Estimates for ideal, clean interfaces

## TiN(100)/BaNbO3(111)
ML-r2SCAN+rVV10 results
work of separation: 1.98 J/m²

## Ba2PCl(0001)/cubic ZrO2(111)
ML-r2SCAN+rVV10 results
work of separation: 0.43 J/m²

## Fm-3m Cu(110) on P42/mnm IrO2(110)
ML-r2SCAN+rVV10 results
work of separation: 2.39 J/m²

## Ti(10-10)/Ti2GaN(10-10)
ML-r2SCAN+rVV10 results
work of separation: 3.19 J/m²

## Pt(100)/Ti3Al(0001)
ML-r2SCAN+rVV10 results
work of separation: 6.23 J/m²

## Im-3m Li(110) on Cmcm NaAlF4(010)
ML-r2SCAN+rVV10 results
remark: this method failed a lab check: work of separation
work of separation: 0.35 J/m²

## TiN(100)/CuGaO2(01-12)
ML-r2SCAN+rVV10 results
remark: this method failed a lab check: work of separation
work of separation: 1.85 J/m²

## P-3m1 ZrTe2(0001) on R-3m KHoS2(0001)
ML-r2SCAN+rVV10 results
remark: this method failed a lab check: work of separation
work of separation: 0.3 J/m²

## Ti(10-10)/TaB(111)
ML-r2SCAN+rVV10 results
work of separation: 4.98 J/m²

## Ru(0001)/Bi2Ru2O7(111)
ML-r2SCAN+rVV10 results
work of separation: 2.8 J/m²

## Fm-3m Li2S(110) on Fm-3m CaO(100)
ML-r2SCAN+rVV10 results
work of separation: 0.5 J/m²

## PtIn2(110)/CaCl2(110)
ML-r2SCAN+rVV10 results
remark: this method failed a lab check: work of separation
work of separation: 0.35 J/m²

## Fm-3m Cu(111) on P42/mnm MgH2(100)
ML-r2SCAN+rVV10 results
remark: this method failed a lab check: work of separation
work of separation: 1.67 J/m²

## P-43n Ag3PO4(100) on F-43m InP(100)
ML-r2SCAN+rVV10 results
work of separation: 1.44 J/m²

## Ti5Se4(100)/V2O5(001)
ML-r2SCAN+rVV10 results
remark: this method failed a lab check: work of separation
work of separation: 1.66 J/m²

## P42/nmc HfO2(101) on I4/mmm La2O2Te(101)
ML-r2SCAN+rVV10 results
work of separation: 0.76 J/m²

## cubic GeTe(100)/ZnTe(100)
ML-r2SCAN+rVV10 results
work of separation: 0.62 J/m²

## AlNbO4(20-1)/AgAlTe2(110)
ML-r2SCAN+rVV10 results
work of separation: 0.62 J/m²

## YbSi2(11-20)/Pt(111)
ML-r2SCAN+rVV10 results
work of separation: 4.24 J/m²

## Pm-3m TmAu(111) on Fm-3m BaF2(111)
ML-r2SCAN+rVV10 results
remark: this method failed a lab check: work of separation
work of separation: 0.93 J/m²

## Cr(100)/NiSi(111)
ML-r2SCAN+rVV10 results
work of separation: 3.76 J/m²

## fcc Co(100)/Nb5Si3(100)
ML-r2SCAN+rVV10 results
work of separation: 4.71 J/m²

## Ni3P(110)/cubic BN(110)
ML-r2SCAN+rVV10 results
remark: this method failed a lab check: work of separation
work of separation: 1.08 J/m²

## SrNb4O6(001)/Lu(0001)
ML-r2SCAN+rVV10 results
work of separation: 2.47 J/m²

## WSi2(110)/PtIn2(111)
ML-r2SCAN+rVV10 results
work of separation: 2.01 J/m²

## F-43m ScNiSb(100) on I-42d AgGaSe2(101)
ML-r2SCAN+rVV10 results
work of separation: 1.25 J/m²

## PtCoO2(0001)/GaPO4(0001)
ML-r2SCAN+rVV10 results
remark: this method failed a lab check: work of separation
work of separation: 2.99 J/m²

## RhTe(10-11)/Ti4O5(101)
ML-r2SCAN+rVV10 results
work of separation: 3.31 J/m²

## Sm2O2S(0001)/CsHgF3(100)
ML-r2SCAN+rVV10 results
work of separation: 1.58 J/m²

## Pt(111) on Bi2O3(010) (bismite structure)
ML-r2SCAN+rVV10 results
remark: this method failed a lab check: a work of adhesion's change between two substrates
work of separation: 0.97 J/m²

## NiB(010)/PbSe(100)
ML-r2SCAN+rVV10 results
remark: this method failed a lab check: work of separation
work of separation: 0.96 J/m²

## Ti(0001) deposited on V2C(110) (ζ-Fe2N type)
ML-r2SCAN+rVV10 results
remark: this method has passed no lab check, and failed one on pairs that react
work of separation: 4.89 J/m²